ML estimates for materials that may not exist (not simulated directly).

compound	method	remark	estimated Tauc gap energy E_T [eV]
amorphous Zr49La26Si25 oxide	ML-r2SCAN with HSE06's shift	a learned potential made the glass; this method failed a lab check	5.44
a-ZnO–SiO₂–TiO₂ (63 mol% ZnO, 22 mol% SiO₂, 15 mol% TiO₂)	ML-r2SCAN with HSE06's shift	a learned potential made the glass; this method failed a lab check	3.98
a-Al₀.₆₇Zr₀.₃₃O₁.₀₉N₀.₃₈	ML-r2SCAN with HSE06's shift	a learned potential made the glass; this method failed a lab check	4.03
a-In₁₄Ge₁₁Sb₁₄Te₆₁ (at.%)	ML-r2SCAN with HSE06's shift	a learned potential made the glass; this method failed a lab check	0.68
a-Al₂O₃–P₂O₅–SrO–TiO₂ (39.4 mol% Al₂O₃, 18.1 mol% P₂O₅, 31.5 mol% SrO, 11 mol% TiO₂)	ML-r2SCAN with HSE06's shift	a learned potential made the glass; this method failed a lab check	4.77
amorphous Ti72Sc28 oxide	ML-r2SCAN with HSE06's shift	a learned potential made the glass; this method failed a lab check	4.14
a-Bi₂O₃–B₂O₃–BaO–P₂O₅ (69.2 mol% Bi₂O₃, 13.1 mol% B₂O₃, 13.1 mol% BaO, 4.7 mol% P₂O₅)	ML-r2SCAN with HSE06's shift	a learned potential made the glass; this method failed a lab check	3.28
a-SiO₂–B₂O₃ (77.3 mol% SiO₂, 22.7 mol% B₂O₃)	ML-r2SCAN with HSE06's shift	a learned potential made the glass; this method failed a lab check	8.22
a-As₁₆Se₅₂S₃₂ (at.%)	ML-r2SCAN with HSE06's shift	a learned potential made the glass; this method failed a lab check	1.69
amorphous W89Co11 oxide	ML-r2SCAN with HSE06's shift	a learned potential made the glass; this method failed a lab check	3.97
a-CaO–GeO₂ (61 mol% CaO, 39 mol% GeO₂)	ML-r2SCAN with HSE06's shift	a learned potential made the glass; this method failed a lab check	4.66
a-La₂O₃–HfO₂–MgO–Al₂O₃ (41.2 mol% La₂O₃, 38.2 mol% HfO₂, 14.7 mol% MgO, 5.9 mol% Al₂O₃)	ML-r2SCAN with HSE06's shift	a learned potential made the glass; this method failed a lab check	5.36
a-SiO₂–MgO–Al₂O₃ (69.2 mol% SiO₂, 22.7 mol% MgO, 8.1 mol% Al₂O₃)	ML-r2SCAN with HSE06's shift	a learned potential made the glass; this method failed a lab check	6.39
amorphous Cr85B15 oxynitride with 80% N	ML-r2SCAN with HSE06's shift	a learned potential made the glass; this method failed a lab check	2.73
a-Ge₈As₂₇Te₆₅ (at.%)	ML-r2SCAN with HSE06's shift	a learned potential made the glass; this method failed a lab check	0.68
amorphous Hf75W25 oxide	ML-r2SCAN with HSE06's shift	a learned potential made the glass; this method failed a lab check	4.15
a-Ga₄₂In₂₀Se₃₈ (at.%)	ML-r2SCAN with HSE06's shift	a learned potential made the glass; this method failed a lab check	0.73
amorphous La49Sn33Zr18 oxide	ML-r2SCAN with HSE06's shift	a learned potential made the glass; this method failed a lab check	4.34
a-Al₂O₃–TiO₂–B₂O₃ (35.8 mol% Al₂O₃, 50.7 mol% TiO₂, 13.4 mol% B₂O₃)	ML-r2SCAN with HSE06's shift	a learned potential made the glass; this method failed a lab check	4.26
a-TiO₂–BaO–Nb₂O₅–Ga₂O₃ (77.7 mol% TiO₂, 16 mol% BaO, 4.8 mol% Nb₂O₅, 1.6 mol% Ga₂O₃)	ML-r2SCAN with HSE06's shift	a learned potential made the glass; this method failed a lab check	4.17
a-P₂O₅–SiO₂–WO₃ (60 mol% P₂O₅, 24 mol% SiO₂, 16 mol% WO₃)	ML-r2SCAN with HSE06's shift	a learned potential made the glass; this method failed a lab check	4.71
a-Hf₃₀Ga₂₀Ge₃₁S₁₉ (at.%)	ML-r2SCAN with HSE06's shift	a learned potential made the glass; this method failed a lab check	1.89
amorphous Si77La19Zn4 oxide	ML-r2SCAN with HSE06's shift	a learned potential made the glass; this method failed a lab check	6.55
a-Bi₀.₇₆Si₀.₂₄O₀.₉₅N₀.₄₅	ML-r2SCAN with HSE06's shift	a learned potential made the glass; this method failed a lab check	2.74
a-ZrO₂-SiO₂ (molar ratio 68:32)	ML-r2SCAN with HSE06's shift	a learned potential made the glass; this method failed a lab check	5.34
a-SiO₂-ZrO₂-TeO₂ (molar ratio 38:34:28)	ML-r2SCAN with HSE06's shift	a learned potential made the glass; this method failed a lab check	4.34
a-SiO₂–B₂O₃–CaO (87.4 mol% SiO₂, 9.3 mol% B₂O₃, 3.3 mol% CaO)	ML-r2SCAN with HSE06's shift	a learned potential made the glass; this method failed a lab check	7.83
amorphous Ge46As17Se15S22	ML-r2SCAN with HSE06's shift	a learned potential made the glass; this method failed a lab check	0.74
amorphous Co72Ge24Hf4 oxide	ML-r2SCAN with HSE06's shift	a learned potential made the glass; this method failed a lab check	3.96
a-La₂O₃-Y₂O₃ (molar ratio 70:30)	ML-r2SCAN with HSE06's shift	a learned potential made the glass; this method failed a lab check	4.96
a-Si₂₂Sb₁₆Se₆₂ (at.%)	ML-r2SCAN with HSE06's shift	a learned potential made the glass; this method failed a lab check	1.89
a-Ba₅Si₉Sb₃₉Se₄₇ (at.%)	ML-r2SCAN with HSE06's shift	a learned potential made the glass; this method failed a lab check	1.10